formula  symmetry  system  theory  workfunction [eV]
ordered Sr0.375Ca0.625  Cmmm  (1 1 0) surface plane  ML-r2SCAN  2.7
tantalum cobalt silicide TaCoSi  Pnma  (0 1 2) surface plane  ML-r2SCAN  4.4
TiAl5 intermetallic  P6/mmm  (10-11) surface plane  ML-r2SCAN+rVV10  4.3
Ti6FeRu5  Immm  (010) surface  ML-r2SCAN  4.5